Estimates for ideal, clean interfaces

Nb6C5(110) with a NbAs(101) overlayer was studied in ML-predicted r²SCAN+rVV10, where its interfacial work of separation equals 3.07 J/m².
Fm-3m Rh(100) on P6/mmm TiB2(10-12) was studied in ML-predicted r²SCAN+rVV10, where its interfacial work of separation equals 5.59 J/m².
Within ML-predicted r²SCAN+rVV10, BaMg2Bi2(0001) with a Lu(0001) overlayer (remark: this method failed a lab check: work of separation) is found to have an interfacial work of separation of 1.57 J/m².
Within ML-predicted r²SCAN+rVV10, Ba3V2O8(0001) with a Ni3Se2(10-11) overlayer (remark: this method failed a lab check: work of separation) is found to have an interfacial work of separation of 0.34 J/m².
Within ML-predicted r²SCAN+rVV10, Fm-3m MgS(100) on Ama2 Sr2GeSe4(100) is found to have an interfacial work of separation of 0.37 J/m².
RuSb2(101) with a TmIn3(110) overlayer was studied in ML-predicted r²SCAN+rVV10 (remark: this method failed a lab check: work of separation), where its interfacial work of separation equals 2 J/m².
Within ML-predicted r²SCAN+rVV10, Ca(111) on a Ta3N5(110) substrate (remark: this method failed its lab check) is found to have an interfacial work of separation of 1.88 J/m².
Within ML-predicted r²SCAN+rVV10, ThSiO4(100) with a Dy(0001) overlayer (remark: this method failed a lab check: work of separation) is found to have an interfacial work of separation of 1.83 J/m².
Fm-3m LaSb(100) on P4/nmm BaHBr(001) was studied in ML-predicted r²SCAN+rVV10 (remark: this method failed a lab check: work of separation), where its interfacial work of separation equals 0.7 J/m².
InSb(111)A with a BaAgP(0001) overlayer was studied in ML-predicted r²SCAN+rVV10, where its interfacial work of separation equals 0.91 J/m².
NbIr3(100) with a cubic TaN(100) overlayer was studied in ML-predicted r²SCAN+rVV10, where its interfacial work of separation equals 4.45 J/m².
PtSn2(110) with an Au(111) overlayer was studied in ML-predicted r²SCAN+rVV10, where its interfacial work of separation equals 1.75 J/m².
Pt2Si(100) with a ZrRu(111) overlayer was studied in ML-predicted r²SCAN+rVV10, where its interfacial work of separation equals 4.1 J/m².
CdCN2(11-20) with a Nb5Si3(100) overlayer was studied in ML-predicted r²SCAN+rVV10 (remark: this method failed a lab check: work of separation), where its interfacial work of separation equals 1.92 J/m².
Ca2SnO4(010) with a ScAl3(111) overlayer was studied in ML-predicted r²SCAN+rVV10 (remark: this method failed a lab check: work of separation), where its interfacial work of separation equals 2.87 J/m².
GaSb(110) with a Sc4C3(110) overlayer was studied in ML-predicted r²SCAN+rVV10, where its interfacial work of separation equals 2.22 J/m².
ErAs(100) with a TiGa3(001) overlayer was studied in ML-predicted r²SCAN+rVV10, where its interfacial work of separation equals 1.56 J/m².
Within ML-predicted r²SCAN+rVV10, Rb2TeCl6(111) with a Ta(111) overlayer (remark: this method failed a lab check: work of separation) is found to have an interfacial work of separation of 1.76 J/m².
Mo5Si3(110) with a NbSe3(001) overlayer was studied in ML-predicted r²SCAN+rVV10, where its interfacial work of separation equals 2.31 J/m².
Within ML-predicted r²SCAN+rVV10, ScAl3(110) with a Pd3Sn(110) overlayer is found to have an interfacial work of separation of 4.44 J/m².
ScPt3(110) with a LaCu2(10-11) overlayer was studied in ML-predicted r²SCAN+rVV10, where its interfacial work of separation equals 4.03 J/m².
Th2N2Te(103) with an In(101) overlayer was studied in ML-predicted r²SCAN+rVV10 (remark: this method failed a lab check: work of separation), where its interfacial work of separation equals 0.8 J/m².
BiOCl(001) with a Cu2ZnSnS4(100) overlayer was studied in ML-predicted r²SCAN+rVV10, where its interfacial work of separation equals 0.25 J/m².
Within ML-predicted r²SCAN+rVV10, Fm-3m LaP(100) on Fm-3m HoN(100) is found to have an interfacial work of separation of 0.83 J/m².